ML estimates (not calculations):

| formula | symmetry | system | functional | remark | result |
|---|---|---|---|---|---|
| AcGa3 | P63/mmc | (10-12) surface | ML-r²SCAN+rVV10 | - | work function Φ 3.5 eV |
| K2Te2 | Pbam | (010) surface | ML-r²SCAN+rVV10 | - | ionization energy 3.1 eV |
| Y3SbSe6 | R3m | v_{Se}^0, Se-rich | ML-r²SCAN+rVV10 | - | E_f 2.7 eV |
| ZrNbWN5 | P21 | - | ML-r²SCAN, with HSE06's ε∞ | - | static εr 27 |
| NbCd3 | Pmmn | v_{Nb}^0, Nb-rich | ML-r2SCAN | - | E_f 1.0 eV |
| ZrBi on GaAs(001) | - | - | ML-r²SCAN with HSE06 band edges | this method failed a lab check | Ec − EF at the interface 0.4 eV |
| Hg2B4GeSiP8 | Pm | - | ML-r2SCAN | - | high-frequency dielectric constant ε∞ (r2SCAN) 12 |
| Cs2K2HfSe4 | C222 | - | ML-r²SCAN+rVV10 | - | conduction-band effective mass 0.7 m0 |
| PbI2 (0001) [4H polytype] deposited on KZnF3 (100) | - | - | ML-r²SCAN+rVV10 | this method failed a lab check | ideal work of separation 0.3 J m-2 |
| SrCa3Cu4 | P3m1 | - | ML-r2SCAN | - | ρ(300 K) 12 uOhm cm |
| amorphous 75.4Li2O–24.6ZrO2 (mol%) | - | - | ML-r²SCAN with HSE06's shift | a learned potential made the glass; this method failed a lab check | predicted optical band gap Eg from the Tauc plot 5.2 eV |
| amorphous In58Zn19W16Sn7 oxide | - | - | ML-r²SCAN+rVV10 | a learned potential made the glass | E-modulus 95 GPa |
| Ta4BeAl | I422 | (310) surface | ML-r2SCAN | - | work function Φ 4.2 eV |
| interface between amorphous Ge0.4Zr0.6O2 and SiGe3 | - | - | ML-r²SCAN with hybrid band edges | a learned potential made the glass; this method failed a lab check | conduction band offset (CBO, Zr0.6Ge0.4O2 minus SiGe3) 1.8 eV |
| MgInAs | P4/nmm | - | ML-r2SCAN | without LO-TO splitting | ω_max(Γ) 280 cm⁻¹ |
| Sb (0001)/BaF2 (111) interface | - | - | ML-r²SCAN+rVV10 | this method failed a lab check | ideal work of separation 0.2 J m-2 |